{"compound": "Ti3Cd in contact with amorphous HfO2", "method": "ML-r2SCAN meta-GGA", "remark": "a learned potential made the glass; this method failed a lab check", "effective work function (EWF) [eV]": 3.55}
{"compound": "Mg2GeN", "space_group": "C2/m", "system": "neutral N vacancy, N-rich", "method": "ML-r2SCAN meta-GGA", "E_f [eV]": 2.39}